Predictions of a model fitted to DFT (not calculations):

| Crystal | Method | Remark | Estimated Tauc gap energy ET [eV] |
|---|---|---|---|
| a-Hf–B–Al–O (24.3 at.% Hf, 7.4 at.% B, 3.5 at.% Al and 64.9 at.% O) | ML-r2SCAN with HSE06's shift | a learned potential made the glass; this method failed a lab check | 5.65 |
| a-Ti–Nb–La–O (17.2 at.% Ti, 10.1 at.% Nb, 5.2 at.% La and 67.5 at.% O) | ML-r2SCAN with HSE06's shift | a learned potential made the glass; this method failed a lab check | 4.17 |